Estimates from a network trained on simulations

amorphous Ba81Ga9Ge10 (at.%)
functional: ML-r2SCAN+rVV10
remark: a learned potential made the glass
material density: 4.59 g/cm^3

CsSrBi (P4/nmm), (001) surface
functional: ML-r2SCAN
ionization potential: 2.43 eV

Bi14WO24 (P1), C substituting for Bi, in the growth that favours it most
functional: ML-r2SCAN with HSE06 band edges
remark: further charges may be stable
defect formation energy E^f for a mid-gap Fermi level: 1.97 eV

Pd5B2 (C2/c), (310) surface
functional: ML-r2SCAN
surface energy σ: 1.62 J m⁻²

P63/mmc V2AlC(0001) on Amm2 BaTiO3(010)
functional: ML-r2SCAN+rVV10
remark: this method failed a lab check
ideal work of separation: 2.31 J m⁻²

Nb5Si3 on c-BN(001)
functional: ML-r2SCAN with HSE06 band edges
remark: this method failed a lab check
Schottky barrier Φn: 3.18 eV

Pd (100)/MgH2 (110) interface, fit 4
functional: ML-r2SCAN+rVV10 with HSE06 band edges
remark: this method failed a lab check
Schottky barrier Φn: 1.79 eV

CdAs2O6 (10-10)/Bi12GeO20 (100) interface
functional: ML-r2SCAN+rVV10 with HSE06 band edges
valence band step from Bi12GeO20 to CdAs2O6: -2.18 eV

Ag2InAlTe4 (P2221)
functional: ML-r2SCAN
static dielectric constant ε0: 10.9

Na2Pd(ScO3)2 (C2/m)
functional: ML-HSE06
predicted band gap: 3.59 eV

LiCu2Sn4H3O11 (P42/mnm)
functional: ML-r2SCAN+rVV10
formation enthalpy: -1.46 eV/atom

Sr(111) on TaB(111) (CrB structure)
functional: ML-r2SCAN+rVV10
remark: this method failed a lab check
ideal work of separation: 2.01 J m⁻²

InCS3 (Pbam), N substituting for S
functional: ML-r2SCAN+rVV10 with HSE06 band edges
remark: further charges may be stable
E(0/1−) - E_VBM: 0.79 eV

Si6Sn2CN12 (C2/m)
functional: ML-r2SCAN
static dielectric constant ε0: 9.1

Pt8Zn3In5 (R-3m), (0001) surface
functional: ML-r2SCAN+rVV10
surface energy σ: 1.19 J m⁻²

Ca4V9C19 (Cmmm)
functional: ML-r2SCAN
unscreened plasma frequency: 1.91 eV